a cubic ScS (100) contact on orthorhombic FeSe₂ (010) was studied in ML-r2SCAN+rVV10 with HSE06 band edges (remark: this method failed a lab check), where its electron injection barrier equals 1.3 eV.
Within ML-r2SCAN+rVV10 with HSE06 band edges, a CrB-type NiB (010) contact on tetragonal Cu₂HgSiTe₄ (001) (remark: this method failed a lab check) is found to have an electron injection barrier of 0.3 eV.
Within ML-r2SCAN+rVV10 with HSE06 band edges, a cubic TaN (100) contact on tetragonal FeGa₃ (001) (remark: this method failed a lab check) is found to have an electron injection barrier of 0.5 eV.
a rhombohedral Ni₃Se₂ (10-11) contact on TiO₂ (101) (I4₁/amd) was studied in ML-r2SCAN+rVV10 with HSE06 band edges (remark: this method failed a lab check), where its electron injection barrier equals 0.2 eV.
Within ML-r2SCAN+rVV10 with HSE06 band edges, P63/mmc Zr(10-10) on P-43m Cu3VS4(100) (remark: this method failed a lab check) is found to have an electron injection barrier of 0.7 eV.
a hexagonal Zr (10-10) contact on cubic SiC₂N₄ (100) was studied in ML-r2SCAN+rVV10 with HSE06 band edges (remark: this method failed a lab check), where its electron injection barrier equals 2.5 eV.
Within ML-r2SCAN+rVV10 with HSE06 band edges, a fcc Ag (110) contact on monoclinic MgWO₄ (010) (remark: this method failed a lab check) is found to have an electron injection barrier of 0.6 eV.
a bcc Cs (110) contact on zinc-blende AlSb (110) was studied in ML-r2SCAN+rVV10 with HSE06 band edges (remark: this method failed a lab check), where its electron injection barrier equals 0.7 eV.
Within ML-r2SCAN+rVV10 with HSE06 band edges, P213 CoSi(100) on Pcca BiGaO3(100), fit 3 (remark: this method failed a lab check) is found to have an electron injection barrier of 0.6 eV.
a hexagonal TaB₂ (10-11) contact on Ruddlesden-Popper Ca₃Ti₂O₇ (100) was studied in ML-r2SCAN+rVV10 with HSE06 band edges (remark: this method failed a lab check), where its electron injection barrier equals 0.3 eV.
Within ML-r2SCAN+rVV10 with HSE06 band edges, a hexagonal Ti (0001) contact on cubic KCl (100) (remark: this method failed a lab check) is found to have an electron injection barrier of 0.8 eV.
Within ML-r2SCAN+rVV10 with HSE06 band edges, a rutile RuO₂ (101) contact on β-KBiS₂ (10-14) (remark: this method failed a lab check) is found to have an electron injection barrier of 0.4 eV.
a hexagonal Re (0001) contact on trigonal GaPO₄ (0001) was studied in ML-r2SCAN+rVV10 with HSE06 band edges (remark: this method failed a lab check), where its electron injection barrier equals 2.2 eV.
an orthorhombic AuSn₄ (110) contact on paraelectric BaAl₂O₄ (0001) was studied in ML-r2SCAN+rVV10 with HSE06 band edges (remark: this method failed a lab check), where its electron injection barrier equals 1.8 eV.
Fm-3m TbTe(100) on Ia-3 Y2O3(110) was studied in ML-r2SCAN+rVV10 with HSE06 band edges (remark: this method failed a lab check; 4f levels left out), where its electron injection barrier equals 1.0 eV.
Within ML-r2SCAN+rVV10 with HSE06 band edges, an orthorhombic NiSi (111) contact on orthorhombic PtGeSe (010) (remark: this method failed a lab check) is found to have an electron injection barrier of 0.2 eV.
a hexagonal Cr₂AlC (0001) contact on TiO₂ (112) (I4₁/amd) was studied in ML-r2SCAN+rVV10 with HSE06 band edges (remark: this method failed a lab check), where its electron injection barrier equals 0.3 eV.
Within ML-r2SCAN+rVV10 with HSE06 band edges, Pnma NiSi(001) on F-43m YNiSb(110) (remark: this method failed a lab check) is found to have an electron injection barrier of 0.2 eV.
Within ML-r2SCAN+rVV10 with HSE06 band edges, a fcc Ag (100) contact on chalcopyrite MgGeAs₂ (101) (remark: this method failed a lab check) is found to have an electron injection barrier of 0.9 eV.
Within ML-r2SCAN+rVV10 with HSE06 band edges, a fcc Co (100) contact on tetragonal K₂MgH₄ (001) (remark: this method failed a lab check) is found to have an electron injection barrier of 1.0 eV.
a tetragonal Ni₂B (101) contact on rhombohedral ScBO₃ (10-14) was studied in ML-r2SCAN+rVV10 with HSE06 band edges (remark: this method failed a lab check), where its electron injection barrier equals 2.3 eV.
Within ML-r2SCAN+rVV10 with HSE06 band edges, P63/mcm Ti5Si3(10-10) on P-3m1 SrZn2P2(10-11) (remark: this method failed a lab check) is found to have an electron injection barrier of 0.4 eV.
Pm-3m TiIr3(110) on P63/mmc InSe(0001) was studied in ML-r2SCAN+rVV10 with HSE06 band edges (remark: this method failed a lab check), where its electron injection barrier equals 0.4 eV.
a MAX-phase Ti₂AlN (0001) contact on orthorhombic YFeO₃ (110) was studied in ML-r2SCAN+rVV10 with HSE06 band edges (remark: this method failed a lab check), where its electron injection barrier equals 0.9 eV.